Machine-learning estimates, not calculations

## Fm-3m ScSe(100) on F-43m ZnSe(110)
ML-r2SCAN+rVV10 results
remark: this method failed a lab check: work of separation
work of separation W_sep: 0.63 J m-2

## Ta(110) on Ni3B(010)
ML-r2SCAN+rVV10 results
work of separation W_sep: 5.43 J m-2

## CoPt(001) on BaSrTi2O6(100) [perovskite (110)]
ML-r2SCAN+rVV10 results
remark: this method failed a lab check: work of separation
work of separation W_sep: 1.59 J m-2

## Be(0001) on CuGaSe2(110)
ML-r2SCAN+rVV10 results
remark: this method failed a lab check: work of separation
work of separation W_sep: 0.9 J m-2

## Fd-3m NdMg2(111) on P-3m1 Sc2C(0001)
ML-r2SCAN+rVV10 results
work of separation W_sep: 1.98 J m-2

## TiW(111) [bcc (111)] on ZrMo2(100)
ML-r2SCAN+rVV10 results
work of separation W_sep: 5.07 J m-2

## Ti4O5(100) on ZrSiO4(100)
ML-r2SCAN+rVV10 results
remark: this method failed a lab check: work of separation
work of separation W_sep: 1.53 J m-2

## Fm-3m DyH2(111) on P4/mmm FePd(101)
ML-r2SCAN+rVV10 results
work of separation W_sep: 2.32 J m-2

## fcc Co(110) on AlAsO4(10-12)
ML-r2SCAN+rVV10 results
remark: this method failed a lab check: work of separation
work of separation W_sep: 2.11 J m-2

## Fm-3m ScAs(100) on I-42m Cu2CdSiTe4(001)
ML-r2SCAN+rVV10 results
remark: this method failed a lab check: work of separation
work of separation W_sep: 0.61 J m-2

## SnO2(110) on Ba3P14(010)
ML-r2SCAN+rVV10 results
work of separation W_sep: 1.26 J m-2

## Gd2BiO2(103) on Ti2O(0001)
ML-r2SCAN+rVV10 results
work of separation W_sep: 2.96 J m-2

## BaMoO3(111) on TaO2(100)
ML-r2SCAN+rVV10 results
work of separation W_sep: 2.31 J m-2

## Pm-3m TbMg(110) on Fm-3m Cu(111)
ML-r2SCAN+rVV10 results
work of separation W_sep: 2.73 J m-2

## Ti4O5(100) on RbCaF3(100)
ML-r2SCAN+rVV10 results
remark: this method failed a lab check: work of separation
work of separation W_sep: 0.98 J m-2

## V2AlC(0001) on Nb3Pt(111)
ML-r2SCAN+rVV10 results
work of separation W_sep: 4.63 J m-2

## Cu3Ge(001) on hexagonal GaN(10-10)
ML-r2SCAN+rVV10 results
remark: this method failed a lab check: work of separation
work of separation W_sep: 1.64 J m-2

## RuAs2(001) on cubic ZrO2(111)
ML-r2SCAN+rVV10 results
work of separation W_sep: 1.02 J m-2

## bcc W(110) on ThOSe(001)
ML-r2SCAN+rVV10 results
remark: this method failed a lab check: work of separation
work of separation W_sep: 1.51 J m-2

## Pnma Co2Si(100) on Pm-3n V3Ge(110)
ML-r2SCAN+rVV10 results
work of separation W_sep: 6.05 J m-2

## Fm-3m KF(100) on P21/m HfS3(001)
ML-r2SCAN+rVV10 results
work of separation W_sep: 0.24 J m-2

## La2BiO2(101) on Ag(100)
ML-r2SCAN+rVV10 results
work of separation W_sep: 1.21 J m-2

## Fm-3m Rh2P(100) on Immm LiC(011)
ML-r2SCAN+rVV10 results
remark: this method failed a lab check: work of separation
work of separation W_sep: 2.44 J m-2

## AlB2-type YSi2(10-11) on Pr2O2Se(0001)
ML-r2SCAN+rVV10 results
remark: this method failed a lab check: work of separation
work of separation W_sep: 0.99 J m-2

## SiTe2(01-11) on ZrC(100)
ML-r2SCAN+rVV10 results
work of separation W_sep: 1.15 J m-2

## TiAl(101) on SnF4(001)
ML-r2SCAN+rVV10 results
remark: this method failed a lab check: work of separation
work of separation W_sep: 2.27 J m-2

## interface between TiN(001) and MoO3(100)
ML-r2SCAN+rVV10 results
remark: this method failed a lab check: a work of adhesion's change between two substrates
work of separation W_sep: 1.47 J m-2

## Re(10-10) on Sr2Si(100)
ML-r2SCAN+rVV10 results
remark: this method failed a lab check: work of separation
work of separation W_sep: 2.03 J m-2

## TiSi2(001) (Fddd) on SrMg2Sb2(0001)
ML-r2SCAN+rVV10 results
remark: this method failed a lab check: work of separation
work of separation W_sep: 1.56 J m-2

## CoAl(110) on Y2C3(100)
ML-r2SCAN+rVV10 results
work of separation W_sep: 2.32 J m-2

## Zr3Al3C5(0001) on CaMg2Sb2(0001)
ML-r2SCAN+rVV10 results
remark: this method failed a lab check: work of separation
work of separation W_sep: 1.06 J m-2

## BaNb7O9(001) on cubic ZrO2(111)
ML-r2SCAN+rVV10 results
remark: this method failed a lab check: work of separation
work of separation W_sep: 1.49 J m-2